Note: every value here is a machine-learned estimate of the named method's result; none was calculated or measured. Some random noise has been added.

Estimated binding energy (separated minus paired, all defects neutral) for Co on the Si sublattice with one Zn atom in an interstitial position as its nearest neighbour in SiGe, ordered as zinc blende (the real alloy is random) (ML-estimated HSE06): 2.6 eV.
For reference, the ML-estimated HSE06 pair binding strength (energy by which the neutral pair lies below its separate neutral constituents) for a single Cu interstitial and the W_Si substitutional defect on neighbouring sites in SiGe is 1.66 eV.
For SiGe, ordered as zinc blende (the real alloy is random) with substitutional P on the Si site sitting right next to Co occupying one Si site, the defect binding energy (pair and separate parts all uncharged, positive means bound) expected from ML-estimated HSE06 is about 1.8 eV.
The ML-estimated HSE06 data give the capture energy (drop in energy on adding one neutral interstitial to the neutral cluster) for an extra vanadium atom between lattice sites bound to a vacancy decorated with three Be on adjacent substitutional sites in Ge as 2.03 eV.
In this work, the pairwise binding energy for O on the Ge sublattice in the first coordination shell of the Zn interstitial in SiGe, ordered as zinc blende (the real alloy is random) (remark: all defects neutral) at the ML-estimated HSE06 level is 3.23 eV.
Using ML-estimated HSE06, we find that the defect-pair binding energy for one B atom in an interstitial position with a single N interstitial as its nearest neighbour in SiGe (remark: all defects neutral) is about 2.96 eV.
Note on Si with substitutional Ge on the Si site sitting right next to an interstitial Al atom: neutral-state binding energy with ML-estimated HSE06 is 0.6 eV.
With exchange and correlation described by ML-estimated HSE06, the interstitial trapping energy for a vacancy whose nearest neighbours include four Mg in germanium after capturing a single Ta interstitial (remark: all defects neutral) is 2.4 eV.
The ML-estimated HSE06 number for the defect binding energy (pair and separate parts all uncharged, positive means bound) of a substitutional Ba atom and the Ba-on-Si substitution in adjacent positions in the silicon lattice is about 2.5 eV.
Using ML-estimated HSE06, we find that the interstitial binding energy (relative to the existing neutral cluster and a distant neutral interstitial, positive if bound) for the C_i defect held at a monovacancy with four B substituted in its first shell in germanium is about 4.0 eV.
According to ML-estimated HSE06, the binding energy (cost of moving the two defects far apart, all species neutral) for the nearest-neighbour pair of Nb substituting for Ge and interstitial F in SiGe equals 2.3 eV.
The value we adopt for the ML-estimated HSE06 pair dissociation energy (energy needed to split the neutral pair into isolated neutral defects) of the nearest-neighbour configuration of an extra Li atom between lattice sites and the Nb_Si substitutional defect in SiGe, ordered as zinc blende (the real alloy is random) is 0.7 eV.
As for the Zn2V complex in Ge (Fd-3m) (remark: all defects neutral), the total binding energy with ML-estimated HSE06 comes out at 1.8 eV.
